Calculated results with some random noise added

Within approximate HSE, a defect pair of Mg replacing Ga and an interstitial Be atom in wurtzite gallium nitride in P6_3mc, no. 186 is found to have a pair binding energy for n-type limit, EF = Ec (> 0 is attractive) of 1.54 eV.
Within approximate HSE, a defect pair of a Se vacancy and an interstitial H atom in 2H-tungsten diselenide in P6_3/mmc, no. 194 is found to have a pair binding energy for (V_Se-H_i)⁺ formed from V_Se⁰ + H_i⁺ (> 0 is attractive) of 1.12 eV.